Machine-learning estimates, not calculations

When Fe4N(100) covered by TiW(111) [bcc (111)] is calculated with surrogate r2SCAN+rVV10, the ideal work of separation (W_sep) is 5.17 J/m2.
We ran surrogate r2SCAN+rVV10 on Li2ZrF6(10-10) covered by SrZnF4(101) and found that its ideal work of separation (W_sep) is 0.84 J/m2.